Values estimated by a neural network for possibly hypothetical materials (not simulated directly)

MgSnAs₂ (I-42d), As interstitial (Asᵢ), in the growth environment that most promotes this defect | ML-r²SCAN with HSE06 band edges (remark: further charges may be stable) | formation energy with Fermi level in mid gap 2.37 eV
CaBiO2At (I4mm), Cl on O's site, in the growth that favours it most | ML-r²SCAN with HSE06 band edges (remark: further charges may be stable) | formation energy with Fermi level in mid gap 1.91 eV
Ba₂Ca(BO₃)₂ (C2/m), Cu substituting for Ca (CuCa), in the growth environment that most promotes this defect | ML-r²SCAN with HSE06 band edges (remark: further charges may be stable) | formation energy with Fermi level in mid gap 0.56 eV
TiSnSe₃ (Pnma), Ga substituting for Ti (GaTi) | an ML model of the study of a defect (r²SCAN, against HSE06's band edges) (remark: further charges may be stable) | defect's formation energy in mid-gap, under the growth that favours it 0.61 eV
CsBaAs₃ (C2/m), vacant Cs site (VCs), in the growth environment that most promotes this defect | ML-r²SCAN with HSE06 band edges (remark: further charges may be stable) | formation energy with Fermi level in mid gap 0.56 eV
BeHg₂Te₃ (Cc), vacant Te site (VTe), in the growth environment that most promotes this defect | ML-r²SCAN+rVV10 with HSE06 band edges (remark: further charges may be stable) | formation energy with Fermi level in mid gap 1.30 eV
Cu3NbTe4 (P-43m), Ni on Te's site, in the growth that favours it most | ML-r²SCAN+rVV10 with HSE06 band edges (remark: further charges may be stable) | formation energy with Fermi level in mid gap 2.53 eV
α-SrTa₂O₆, interstitial F atom (Fᵢ) | an ML model of the study of a defect (r²SCAN, against HSE06's band edges) (remark: further charges may be stable) | defect's formation energy in mid-gap, under the growth that favours it 1.91 eV
PbTiO₃ (I4/m), Nb substituting for Ti (NbTi), in the growth environment that most promotes this defect | ML-r²SCAN with HSE06 band edges (remark: further charges may be stable) | formation energy with Fermi level in mid gap 0.21 eV
Sb₂AsSe₂ (C2/m), interstitial Ga atom (Gaᵢ), in the growth environment that most promotes this defect | ML-r²SCAN+rVV10 with HSE06 band edges (remark: further charges may be stable) | formation energy with Fermi level in mid gap 1.82 eV
Ca3TeO6 (P21/c), F on O's site, in the growth that favours it most | ML-r²SCAN with HSE06 band edges (remark: further charges may be stable) | formation energy with Fermi level in mid gap 0.89 eV
HgIn₄As₄Se (R3m), Br substituting for Se (BrSe), in the growth environment that most promotes this defect | ML-r²SCAN+rVV10 with HSE06 band edges (remark: further charges may be stable) | formation energy with Fermi level in mid gap 0.06 eV
wurtzite-stannite Cu₂ZnSnS₄, Mg substituting for Cu (MgCu), in the growth environment that most promotes this defect | ML-r²SCAN with HSE06 band edges (remark: further charges may be stable) | formation energy with Fermi level in mid gap 0.57 eV
ZrMo2O8 (C2/m), interstitial O, in the growth that favours it most | ML-r²SCAN+rVV10 with HSE06 band edges (remark: further charges may be stable) | formation energy with Fermi level in mid gap 2.38 eV
BAs (R3m), interstitial H atom (Hᵢ) | an ML model of the study of a defect (r²SCAN, against HSE06's band edges, with one trapped carrier's self-interaction removed) (remark: further charges may be stable) | defect's formation energy in mid-gap, under the growth that favours it 2.87 eV
Sn₃O₄ (P4₂/mbc), interstitial H atom (Hᵢ), in the growth environment that most promotes this defect | ML-r²SCAN with HSE06 band edges (remark: further charges may be stable) | formation energy with Fermi level in mid gap 1.34 eV